Estimates, from a fitted model

For each compound: ML-estimated shear modulus [GPa]; ML-estimated average atomic volume [Å³ per atom]
Hf0.9Zr0.1C0.967 190 12.8
Zn0.74Fe0.1782Co0.0018Mg0.08Al1.99O4 (Fd-3m) 100 9.5
As2SC 8 22
ZnTi0.94Hf0.06Co2Sb2 (F-43m) 58 17.4
Ti3Ge 62 16.3
Fe0.94Ga0.06 76 12.0
Mo4C 130 13.4
BaTl2O4 36 15.7
Mg1.84Zn0.16Si0.44Sn0.55Bi0.01 37 23
Nd2SmBrO4 41 17.7
Rh0.92As0.08 120 13.9
CrGe2 90 14.4
AlCdF5 35 12.4
ZrN0.561O0.374 (Fm-3m) 120 12.2
Li3RhF6 31 10.3
BAlGe2 57 16.1
CuPbO3 29 13.1
Zn0.97Cd0.03 (P6_3/mmc) 40 15.4
Au2S3 14 22
Sr3Ge4 27 27
GeSnP2O5 25 15.0
Al1.6Si2.4 47 17.9
AlNb0.87B 140 12.3
BaSiS3 15 26
Sm2SrGd2O7 66 15.1
LiErZnO3 57 11.9
CuCdInS3 22 22
KTl4Ga2Ag3Te11 12 31
BaNaSrCoF7 30 14.5
Nb2NiC 90 13.1
Zr0.97Nb1.03AlC 110 15.4
TiZnS2Sb2 37 21